# Predictions of a model fitted to DFT for materials that may not exist

ML-r²SCAN run on amorphous Mg51Si49 oxynitride with 24% N (remark: a learned potential made the glass) finished: formation energy = -2.4 eV/atom
ML-r²SCAN+D3 run on amorphous Ge39Si10Ga35Te16 (remark: a learned potential made the glass) finished: formation energy = -0.2 eV/atom
ML-r²SCAN run on amorphous Al47Sb44Ti9 oxynitride with 26% N (remark: a learned potential made the glass) finished: formation energy = -2.0 eV/atom
ML-r²SCAN run on a-Si0.47Al0.44Sr0.09O1.336N0.236 (remark: a learned potential made the glass) finished: formation energy = -2.7 eV/atom
ML-r²SCAN run on a-Si0.71Al0.29O1.443N0.275 (remark: a learned potential made the glass) finished: formation energy = -2.6 eV/atom
ML-r²SCAN run on amorphous 72Al2O3-28Sc2O3 (mol%) (remark: a learned potential made the glass) finished: formation energy = -3.3 eV/atom
ML-r²SCAN run on non-crystalline Al-Si-O-N (cation ratio Al:Si = 59:41, N/(N+O) = 0.19) (remark: a learned potential made the glass) finished: formation energy = -2.6 eV/atom
ML-r²SCAN run on a-Si0.51Y0.39Ti0.1O1.182N0.415 (remark: a learned potential made the glass) finished: formation energy = -2.8 eV/atom
ML-r²SCAN run on amorphous 60.1SiO2–21Al2O3–18.9Y2O3 (mol%) (remark: a learned potential made the glass) finished: formation energy = -3.2 eV/atom
ML-r²SCAN run on a-Si0.86Y0.07La0.07O1.153N0.518 (remark: a learned potential made the glass) finished: formation energy = -2.4 eV/atom
ML-r²SCAN+D3 run on a-Ge13Sb5Te62Se20 (remark: a learned potential made the glass) finished: formation energy = 0.0 eV/atom
ML-r²SCAN+D3 run on a-Si10Ga5Te79Se6 (remark: a learned potential made the glass) finished: formation energy = 0.0 eV/atom
ML-r²SCAN run on a-Y0.54Si0.46O1.073N0.438 (remark: a learned potential made the glass) finished: formation energy = -2.8 eV/atom
ML-r²SCAN+D3 run on a-Se29As36S35 (remark: a learned potential made the glass) finished: formation energy = 0.0 eV/atom
ML-r²SCAN+D3 run on a-Ge35Sb15Se50 (remark: a learned potential made the glass) finished: formation energy = -0.1 eV/atom
ML-r²SCAN+D3 run on a-As19Si20Te53Se8 (remark: a learned potential made the glass) finished: formation energy = 0.0 eV/atom
ML-r²SCAN run on amorphous 45.5Al2O3–33Ta2O5–21.4TeO2 (mol%) (remark: a learned potential made the glass) finished: formation energy = -2.8 eV/atom
ML-r²SCAN+D3 run on a-As30Ge18Se44Te8 (remark: a learned potential made the glass) finished: formation energy = 0.0 eV/atom
ML-r²SCAN+D3 run on a-As44Ga8Te27S21 (remark: a learned potential made the glass) finished: formation energy = -0.1 eV/atom
ML-r²SCAN+D3 run on amorphous Ge12Si11Te59Se18 (remark: a learned potential made the glass) finished: formation energy = 0.0 eV/atom
ML-r²SCAN run on amorphous Si68La32 oxynitride with 19% N (remark: a learned potential made the glass) finished: formation energy = -2.8 eV/atom
ML-r²SCAN run on amorphous 32.5Al2O3–51.7SiO2–15.9TiO2 (mol%) (remark: a learned potential made the glass) finished: formation energy = -3.0 eV/atom
ML-r²SCAN run on amorphous 23.5Al2O3–45.7TiO2–30.9MgO (mol%) (remark: a learned potential made the glass) finished: formation energy = -3.0 eV/atom
ML-r²SCAN run on a-Si0.82Sr0.13Ti0.05O0.974N0.597 (remark: a learned potential made the glass) finished: formation energy = -2.2 eV/atom